Learned estimates of DFT results for materials that may not exist.

amorphous Ti80Ta20 oxide was studied in ML-r²SCAN+rVV10 (remark: a learned potential made the glass), where its energy of formation equals -3.23 eV per atom.
Within ML-r²SCAN+rVV10, amorphous Ge22Sb17Se61 (remark: a learned potential made the glass) is found to have an energy of formation of -0.19 eV per atom.
a-Y0.79Mg0.12Zr0.09O1.48 was studied in ML-r²SCAN+rVV10 (remark: a learned potential made the glass), where its energy of formation equals -3.70 eV per atom.
a-Mo0.6Zn0.22N0.18 was studied in ML-r2SCAN meta-GGA (remark: a learned potential made the glass), where its energy of formation equals 0.05 eV per atom.
Within ML-r²SCAN+rVV10, amorphous Si53Fe47 oxide (remark: a learned potential made the glass) is found to have an energy of formation of -2.62 eV per atom.
amorphous silicon-carbon-hydrogen (3 at.% Si, 83 at.% C and 14 at.% H, ρ = 2.959 g/cm³) was studied in ML-r²SCAN+rVV10 (remark: a learned potential made the glass), where its energy of formation equals 0.52 eV per atom.
a-Sn0.64Al0.27In0.09O1.82 was studied in ML-r²SCAN+rVV10 (remark: a learned potential made the glass), where its energy of formation equals -2.09 eV per atom.
Within ML-r²SCAN+rVV10, amorphous Ge38Se10Nb52 (remark: a learned potential made the glass) is found to have an energy of formation of -0.32 eV per atom.
amorphous hafnium lanthanum oxynitride (Hf0.89La0.11O1.013N0.621) was studied in ML-r²SCAN+rVV10 (remark: a learned potential made the glass), where its energy of formation equals -2.95 eV per atom.
Within ML-r²SCAN+rVV10, amorphous zirconium hafnium silicon oxynitride (Zr0.6Hf0.31Si0.09O1.042N0.639) (remark: a learned potential made the glass) is found to have an energy of formation of -2.82 eV per atom.
Within ML-r²SCAN+rVV10, a-Te0.63As0.26Ge0.11 (remark: a learned potential made the glass) is found to have an energy of formation of 0.10 eV per atom.
Within ML-r²SCAN+rVV10, a-In0.36Mg0.32Ga0.32O1.34 (remark: a learned potential made the glass) is found to have an energy of formation of -2.15 eV per atom.